The following values are all machine-learning estimates of the named functional's results, rather than calculations or measurements. Some random noise has been added.

Estimated solute segregation energy (energy with the dopant at its preferred interface site less that with it in the semiconductor) for the Ru_i defect at the buried interface of Cu-covered Si(110) (remark: an idealized interface) (estimated r2SCAN): about -1.9 eV.
We consider Be on the Si sublattice at the interface between amorphous La2O3 and Si(001) (remark: an idealized interface; a learned potential made the glass), for which the estimated r2SCAN interfacial dopant segregation energy is -1.1 eV.
Applied to one Cl atom in an interstitial position at the Si(110) face beneath a layer of Lu (remark: an idealized interface), estimated r2SCAN gives the minimum segregation energy (interface minus semiconductor interior, at the most favourable site) as -5.1 eV.
Estimated segregation energy (minimum dopant energy over interface sites minus its energy within the semiconductor) for the BaGe/Si(001) heterointerface hosting substitutional Mg (remark: an idealized interface) (estimated r2SCAN): -2.15 eV.
Modelling Bi on a host lattice site at the buried interface of ScSi-covered SiGe(001) (remark: an idealized interface) with estimated r2SCAN, one finds that the dopant segregation energy (positive if the dopant prefers the semiconductor interior to every interface site) is -1.1 eV.
With estimated r2SCAN, the segregation energy per atom (most stable interface position minus a position inside the semiconductor) for N on the Si sublattice sitting between the amorphous Zr0.6Tm0.4O1.54N0.17 film and the Si(001) surface (remark: an idealized interface; a learned potential made the glass) is about -2.6 eV.
Our estimated r2SCAN estimate of the dopant segregation energy (best interface site relative to the semiconductor interior, negative if the interface is preferred) for the vanadium interstitial at the interface between Ca and SiGe(110) (remark: an idealized interface) is -0.70 eV.
For one Mg atom in place of a host Si atom at the interface that SiGe(001) forms with V5Si3 (remark: an idealized interface), the energy of segregation (dopant at the optimal interface site minus dopant in the semiconductor) expected from estimated r2SCAN is about -1.5 eV.
For reference, the estimated r2SCAN interfacial segregation energy (energy at the preferred interface site, taking the semiconductor interior as zero) for the amorphous AlO1.29N0.14/Si(001) heterointerface hosting Hf at an interstitial site (remark: an idealized interface; a learned potential made the glass) is about -0.6 eV.
Method: estimated r2SCAN; property: interface segregation energy (referenced to the dopant inside the semiconductor, negative if the best interface site attracts it); structure: Pd at an interstitial site placed at the amorphous La0.6Sc0.4O1.5-on-SiGe(001) interface (remark: an idealized interface; a learned potential made the glass); value: -0.45 eV.
Q: What is the estimated r2SCAN segregation energy for B substituting for Si at the buried interface of Ca-covered Si(111) (remark: an idealized interface)? A: -0.6 eV.
With the estimated r2SCAN functional, the solute segregation energy (energy with the dopant at its preferred interface site less that with it in the semiconductor) for the C_i defect at the buried interface of VSi2-covered Ge(110) (remark: an idealized interface) works out to -2.90 eV.
Turning to an extra F atom between lattice sites at the VIr3/Si(111) interface (remark: an idealized interface), the estimated r2SCAN segregation energy (final minus initial energy as the dopant leaves the semiconductor interior for the best interface site) amounts to about -1.0 eV.
Using estimated r2SCAN, we find that the segregation energy per dopant atom for one Au atom in an interstitial position at an interface site in the V3Ge/Si(001) stack (remark: an idealized interface) is about -2.9 eV.
